Approximate values from a learned model for known or invented materials (not first-principles results)

crystal  symmetry  system  theory  remark  result
Mo(110) coating on N-ended TaN(10−12) (tungsten carbide structure)  -  -  ML-r²SCAN+rVV10  this method failed a lab check  work of separation (WoS) 3.68 J/m²
Pd2Ga(30-31) slab  No. 189  -  an ML model of the study of adsorption in HSE06+D4 (starting from r²SCAN's structures)  -  ΔE_H* (HSE06+D4) -0.58 eV
Cs3MnI5  No. 62  -  ML-HSE06 hybrid DFT  -  estimated band gap Eg 4.35 eV
In3Te2  No. 43  -  ML-HSE06 hybrid DFT  -  estimated band gap Eg 0.00 eV
ordered Mg0.25Zn0.75S  No. 6  -  ML-r2SCAN meta-GGA  -  estimated band gap Eg 3.01 eV
Cu3Au(111)/ML WSe2 junction  -  -  ML-r²SCAN+rVV10  -  unrelaxed separation energy per unit area 0.69 J/m²
La3NiO5(OH)3  P21/m  (001) surface, from the bulk band edges  ML-HSE06 hybrid DFT  -  ionisation energy 5.18 eV
Cccm SrGa2Te4(010) on R-3 BaSnF6(11-20)  -  -  ML-r²SCAN+rVV10 with HSE06 band edges  -  valence band step from BaSnF6 to SrGa2Te4 6.66 eV
amorphous Nb0.8La0.2O2.3 on GaN  -  -  ML-r²SCAN with hybrid band edges  a learned potential made the glass; this method failed a lab check  conduction band step from GaN to Nb0.8La0.2O2.3 1.04 eV
amorphous Al66Si28Sc6 oxide  -  -  ML-r2SCAN meta-GGA  a learned potential made the glass  energy of formation -3.09 eV atom⁻¹
Ba2Al21Si28Sb24  No. 65  -  ML-DFT (PBEsol)  -  modulus of rigidity 28.4 GPa
Mg2Pd10H  Cmm2  (010) surface  ML-RPBE  -  E_ads(H) from RPBE -0.45 eV
Sr3O2(SO4)  No. 68  (010) surface plane  ML-r²SCAN+rVV10  -  ionisation energy 4.48 eV
Ni0.84Pt0.16 metallic glass  -  -  ML-r2SCAN meta-GGA  a learned potential made the glass; the modulus is about 15% above a fully relaxed glass's  Young's modulus of elasticity 127 GPa
bcc niobium  -  dilute Al impurity  ML-r2SCAN meta-GGA  -  solution enthalpy referenced to the pure solute element -0.75 eV
4H-SiC(0001)–MoRh3 interface  -  -  ML-r²SCAN with HSE06 band edges  this method failed a lab check  φBn 1.85 eV
tetragonal TeO2(110) with a cubic TiN(100) overlayer  -  -  ML-r²SCAN+rVV10 with HSE06 band edges  this method failed a lab check  φBn 1.50 eV
ReBrCl3  No. 12  -  ML-r2SCAN meta-GGA  -  ε∞ 4.99
a-Si0.46Ta0.33Mg0.21O1.96  -  -  ML-r2SCAN meta-GGA  a learned potential made the glass  energy of formation -2.93 eV atom⁻¹
lead diselenide  No. 140  -  ML-GW (G0W0 from HSE06)  -  estimated band gap Eg 0.39 eV
CuCd2GaSe4(100) slab  No. 121  from the bulk band edges  ML-HSE06 hybrid DFT  -  ionisation energy 5.88 eV
TiC(100)/ML HfSe2 junction  -  -  ML-r²SCAN+rVV10  -  unrelaxed separation energy per unit area 0.48 J/m²
Sr3Ga3SbSi2O14  No. 150  Cl(O)  ML-r²SCAN with HSE06 band edges  further charges may be stable  (0/−) CTL above the VBM 4.41 eV
tetragonal ZnGeP2(110)/orthorhombic Bi2TeO6(010)  -  -  ML-r²SCAN+rVV10 with HSE06 band edges  -  valence band step from Bi2TeO6 to ZnGeP2 1.92 eV
Al4ZnIn5TeAs9  No. 10  -  ML-r2SCAN meta-GGA  -  mh* 0.47 m_0
NaMnF4  P21/c  at 300 K  ML-r²SCAN+U  -  κ_lat without phonon-isotope scattering 1.87 W/(m·K)
bilayer ZrSnS4  -  -  ML-r²SCAN+rVV10  this method failed a lab check  interlayer separation energy 0.262 J/m²
amorphous Si98Al2 oxynitride with 14% N  -  -  an ML model of a learned potential  -  ρ 2.35 g cm⁻³
La13Al14  C2/m  (110) surface  ML-r2SCAN meta-GGA  -  vacuum work function 2.93 eV
Sr4Te3(211) slab  No. 220  -  ML-r2SCAN meta-GGA  -  r²SCAN ΔE_ads(O) -2.96 eV
TiAl2Sn2  No. 71  -  ML-r2SCAN meta-GGA  -  formation energy -0.08 eV atom⁻¹
c-BN(001)–Zr5Ge3 interface  -  -  ML-r²SCAN with HSE06 band edges  this method failed a lab check  φBn 3.18 eV